Estimates for ideal, clean interfaces

P6/mmm YSi2(10-11) on P-3m1 MgI2(0001) by surrogate r²SCAN+rVV10 (remark: this method failed a lab check: work of separation) => work of separation 0.23 J m⁻²
orthorhombic strontium bismuth tantalate (100)/tetragonal barium tungstate (001) stack by surrogate r²SCAN+rVV10 => work of separation 1.02 J m⁻²
hexagonal tantalum disulfide (0001)/L12 CuAu3(110) stack by surrogate r²SCAN+rVV10 => work of separation 1.25 J m⁻²
P42/mnm SnO2(100) on P-31m Li2ZrF6(10-11) by surrogate r²SCAN+rVV10 => work of separation 0.8 J m⁻²
post-perovskite CaPtO3(011)/cubic LuNiSb(100) stack by surrogate r²SCAN+rVV10 => work of separation 2.8 J m⁻²
cubic calcium selenide (100)/post-perovskite CaPtO3(010) stack by surrogate r²SCAN+rVV10 => work of separation 1.54 J m⁻²
P6/mmm TaB2(10-12) on I-43m Ca4Al6O13(100) by surrogate r²SCAN+rVV10 (remark: this method failed a lab check: work of separation) => work of separation 1.8 J m⁻²
cubic holmium monotelluride (100)/hexagonal Ru2B3(10-11) stack by surrogate r²SCAN+rVV10 => work of separation 2.29 J m⁻²
rhombohedral bismuth triiodide (0001)/trigonal samarium oxysulfide (0001) stack by surrogate r²SCAN+rVV10 => work of separation 0.34 J m⁻²
cubic LiZn(111)/cubic niobium nitride (100) stack by surrogate r²SCAN+rVV10 => work of separation 1.43 J m⁻²
face-centered cubic silver(100)/B2 TbMg(100) stack by surrogate r²SCAN+rVV10 => work of separation 2.33 J m⁻²
tetragonal Ta3B2(100)/orthorhombic strontium hydride (011) stack by surrogate r²SCAN+rVV10 (remark: this method failed a lab check: work of separation) => work of separation 2.35 J m⁻²
I-4 Ni3P(100) on Pbcn FeAl3Si2(001) by surrogate r²SCAN+rVV10 => work of separation 3.87 J m⁻²
Pm-3m MgPd(100) on P-6m2 WC(10-10) by surrogate r²SCAN+rVV10 => work of separation 3.23 J m⁻²
P21/m MoTe2(001) on Fm-3m Al(111) by surrogate r²SCAN+rVV10 => work of separation 0.54 J m⁻²
orthorhombic aluminum tetraoxycarbide (110)/β-TeO3(10-11) stack by surrogate r²SCAN+rVV10 => work of separation 2.56 J m⁻²